Estimates for ideal, clean interfaces

| Crystal | Method | Remark | Work of separation [J/m²] |
|---|---|---|---|
| HfC(100) with a ZrRu(110) overlayer | ML-estimated r2SCAN+rVV10 | - | 3 |
| Pm-3n W(100) on Fm-3m Au(100) | ML-estimated r2SCAN+rVV10 | - | 4 |
| YGe(001) with a CrB4(100) overlayer | ML-estimated r2SCAN+rVV10 | - | 3.7 |
| SiC(111)A (F-43m) with a PtS2(0001) overlayer | ML-estimated r2SCAN+rVV10 | - | 1.6 |
| BaO(110) covered by Sb(0001) | ML-estimated r2SCAN+rVV10 | this method failed a lab check: a work of adhesion's change between two substrates | 0.7 |
| Si(100) with a Cu2ZnSnS4(001) overlayer | ML-estimated r2SCAN+rVV10 | - | 1.9 |
| LiNbO2(0001) with a monoclinic MoO2(010) overlayer | ML-estimated r2SCAN+rVV10 | this method failed a lab check: work of separation | 1.2 |
| R-3m PtCoO2(01-12) on Fm-3m LiI(100) | ML-estimated r2SCAN+rVV10 | this method failed a lab check: work of separation | 0.7 |
| PdCoO2(0001) with a LiGa(111) overlayer | ML-estimated r2SCAN+rVV10 | - | 3.2 |
| Pm-3m Sc3InN(100) on P63/mmc PtSn(10-11) | ML-estimated r2SCAN+rVV10 | - | 3.4 |
| MgB-terminated MgB2(10−14) covered by Ti(0001) | ML-estimated r2SCAN+rVV10 | this method has passed no lab check, and failed one on pairs that react | 3.8 |
| Li2S(110) with an ilmenite-type CaSnO3(10-14) overlayer | ML-estimated r2SCAN+rVV10 | - | 1.3 |
| Ga(010) on HfO2(210) (polar orthorhombic hafnia structure) | ML-estimated r2SCAN+rVV10 | this method failed a lab check: a work of adhesion's change between two substrates | 0.9 |
| Al(111) with a RuAl(100) overlayer | ML-estimated r2SCAN+rVV10 | - | 6 |
| TiRu(100) with a Cu3Al(001) overlayer | ML-estimated r2SCAN+rVV10 | - | 3.7 |
| AcOBr(001) with a Nb4N5(001) overlayer | ML-estimated r2SCAN+rVV10 | this method failed a lab check: work of separation | 0.4 |
| Ru(10-11) with an Yb(110) overlayer | ML-estimated r2SCAN+rVV10 | - | 2.7 |
| P4/nmm AgLaOS(001) on Pm-3m RbCaF3(100) | ML-estimated r2SCAN+rVV10 | - | 0.7 |
| CuAu(101) on MoO2(100) (tugarinovite structure) | ML-estimated r2SCAN+rVV10 | this method has passed no lab check, and failed one on pairs that react | 1.3 |
| Ti3AlC(111) with an Al(100) overlayer | ML-estimated r2SCAN+rVV10 | - | 3.3 |
| Sn(110) with an Ag(100) overlayer | ML-estimated r2SCAN+rVV10 | - | 1.6 |
| InAs(110) with a RuP2(101) overlayer | ML-estimated r2SCAN+rVV10 | - | 1.4 |
| SrSn(010) with a ScAl3(110) overlayer | ML-estimated r2SCAN+rVV10 | - | 1 |
| K3Sb(0001) with a Ra(110) overlayer | ML-estimated r2SCAN+rVV10 | this method failed a lab check: work of separation | 0.3 |
| MoSi2(001) with a TbZn(100) overlayer | ML-estimated r2SCAN+rVV10 | - | 3.4 |
| NbO(100) with a Zr2Si(101) overlayer | ML-estimated r2SCAN+rVV10 | - | 3.1 |
| ZnGa2O4(111) with a B13C2(01-12) overlayer | ML-estimated r2SCAN+rVV10 | this method failed a lab check: work of separation | 3.9 |
| F-43m LiZnN(110) on P2/c InTaO4(010) | ML-estimated r2SCAN+rVV10 | - | 1.4 |
| Fm-3m Cu(111) on P-3m1 TiSe2(0001) | ML-estimated r2SCAN+rVV10 | - | 1.3 |
| KCl(100) with a ThGe(100) overlayer | ML-estimated r2SCAN+rVV10 | this method failed a lab check: work of separation | 0.7 |
| Fm-3m PbSe(111) on C2/c SrGeO3(10-1) | ML-estimated r2SCAN+rVV10 | - | 0.4 |
| Ca3WO6(010) with a tetragonal BaTiO3(110) overlayer | ML-estimated r2SCAN+rVV10 | - | 2.5 |